Machine-learning estimates, not calculations

At the ML-estimated r2SCAN+rVV10 level, P4/mmm NbIr(100) on Fm-3m Pd(111) shows a work of separation of 4.79 J/m².